# Neural-network predictions for real and hypothetical materials (not simulated directly)

crystal & symmetry & case & method & remark & result \\
\hline
tetragonal KRbTe & P4/nmm & (001) face, from the bulk band edges & ML-HSE06 & - & ionization energy 3.7 eV \\
orthorhombic Sn4PdSr23O32 & Cmmm & - & ML-r2SCAN & - & formation energy -2.7 eV per atom \\
triclinic AuPdF6 & P-1 & - & ML-r2SCAN & - & static dielectric constant 7 \\
tantalum nitride (110)–ML zirconium nitride chloride interface & - & - & ML-r2SCAN+rVV10 with HSE06 band edges & this method failed a lab check & electron barrier -0.2 eV \\
YO_x-inserted amorphous SiO2/HfO2 & - & - & ML-r2SCAN & a learned potential made the glass; this method failed a lab check; the HfO2 is largely crystalline & threshold shift -0.39 V \\
TaMnInO5 & Pbam & (100) surface & ML-r2SCAN+U & - & ionization energy 4.9 eV \\
orthorhombic rubidium copper trichloride (RbCuCl3) & Pnma & Ni on the Cu site (NiCu) & ML-r2SCAN+rVV10 with HSE06 band edges & further charges may be stable & transition level above valence band (0/-1) 2.5 eV \\
CaMg4 & Cmmm & - & ML-r2SCAN & - & plasma frequency 5.7 eV \\